| Formula | Method | Remark | Result |
|---|---|---|---|
| InAs–InAlAs (In fraction 0.4375) heterointerface, (001) orientation, at the in-plane lattice constant of GaSb | ML-HSE06 + SOC | this method failed a lab check | valence band offset of InAs with respect to In<sub>0.4375</sub>Al<sub>0.5625</sub>As 0.10 eV |
| In0.4375Ga0.5625As0.9375Sb0.0625/In0.875Al0.0625Ga0.0625As on GaSb(001) | ML-HSE06 + SOC | this method failed a lab check | valence band offset of In<sub>0.4375</sub>Ga<sub>0.5625</sub>As<sub>0.9375</sub>Sb<sub>0.0625</sub> with respect to In<sub>0.875</sub>Al<sub>0.0625</sub>Ga<sub>0.0625</sub>As 0.23 eV |